Estimated by a model fitted to DFT

| Compound | Method | Remark | Result |
|---|---|---|---|
| cubic ScPt (110) grown on monoclinic Gd3BiO3 (20-1) | ML-estimated r2SCAN+rVV10 | this method failed a lab check: work of separation | work of separation (WoS) 1.9 J/m2 |
| cubic PtAl (111) grown on fluorite-type HgF2 (111) | ML-estimated r2SCAN+rVV10 | this method failed a lab check: work of separation | work of separation (WoS) 3.4 J/m2 |
| rhombohedral InSe (0001) grown on β-PbF2 (111) | ML-estimated r2SCAN+rVV10 | - | work of separation (WoS) 0.3 J/m2 |
| cubic HfN (100) grown on rock-salt InTe (100) | ML-estimated r2SCAN+rVV10 | - | work of separation (WoS) 1.7 J/m2 |
| monoclinic TaSb2 (001) grown on tetragonal FePt (001) | ML-estimated r2SCAN+rVV10 | - | work of separation (WoS) 4.4 J/m2 |
| fcc Pt (110) grown on tetragonal Ta2Si (112) | ML-estimated r2SCAN+rVV10 | - | work of separation (WoS) 5.6 J/m2 |
| tetragonal Ba4As2O (001) grown on rhombohedral Ga2O3 (01-12) | ML-estimated r2SCAN+rVV10 | - | work of separation (WoS) 1.2 J/m2 |
| tetragonal Fe2B (001) grown on defect chalcopyrite ZnIn2Se4 (001) | ML-estimated r2SCAN+rVV10 | this method failed a lab check: work of separation | work of separation (WoS) 2.3 J/m2 |
| tetragonal V8N (100) grown on trigonal CaO2H2 (0001) | ML-estimated r2SCAN+rVV10 | this method failed a lab check: work of separation | work of separation (WoS) 0.8 J/m2 |
| WC-type ZrTe (10-10) grown on half-Heusler HoNiSb (110) | ML-estimated r2SCAN+rVV10 | this method failed a lab check: work of separation | work of separation (WoS) 1 J/m2 |
| Pm-3m PdCu3(100) on Fm-3m TiC(100) | ML-estimated r2SCAN+rVV10 | - | work of separation (WoS) 2.7 J/m2 |
| monoclinic ZrS3 (001) grown on ferroelectric orthorhombic HfO2 (100) | ML-estimated r2SCAN+rVV10 | - | work of separation (WoS) 0.3 J/m2 |
| rhombohedral Pt2Te3 (0001) grown on trirutile Bi2MgO6 (101) | ML-estimated r2SCAN+rVV10 | this method failed a lab check: work of separation | work of separation (WoS) 1 J/m2 |
| orthorhombic Y3Ge4 (001) grown on orthorhombic IrSi (010) | ML-estimated r2SCAN+rVV10 | - | work of separation (WoS) 2.7 J/m2 |
| V (110)/wurtzite-structured GaN (10−10) | ML-estimated r2SCAN+rVV10 | this method failed its lab check | interfacial cleavage energy 3.4 J/m2 |
| Pca21 HfO2(100) on P-31m CaSb2O6(10-12) | ML-estimated r2SCAN+rVV10 | - | work of separation (WoS) 2.4 J/m2 |
| orthorhombic perovskite NaMgF3 (101) grown on cubic AgCl (100) | ML-estimated r2SCAN+rVV10 | - | work of separation (WoS) 0.7 J/m2 |
| orthorhombic NiGe (001) grown on tetragonal TiGa3 (001) | ML-estimated r2SCAN+rVV10 | - | work of separation (WoS) 2.6 J/m2 |
| Fm-3m Pd(100) on I-42d AgAlTe2(110) | ML-estimated r2SCAN+rVV10 | this method failed a lab check: work of separation | work of separation (WoS) 2.2 J/m2 |
| hexagonal LiO (0001) grown on tetragonal Si3Ge (112) [diamond structure (110)] | ML-estimated r2SCAN+rVV10 | - | work of separation (WoS) 1.2 J/m2 |
| P6/mmm TaB2(10-12) on R-3m BaSiF6(11-20) | ML-estimated r2SCAN+rVV10 | this method failed a lab check: work of separation | work of separation (WoS) 0.9 J/m2 |
| NaCl-type HoS (100) grown on hexagonal Zn (0001) | ML-estimated r2SCAN+rVV10 | - | work of separation (WoS) 1.2 J/m2 |
| R-3m AgInO2(01-12) on F-43m BP(100) | ML-estimated r2SCAN+rVV10 | - | work of separation (WoS) 2.7 J/m2 |
| L10 MnPt (001) grown on tetragonal Co2B (101) | ML-estimated r2SCAN+rVV10 | - | work of separation (WoS) 4 J/m2 |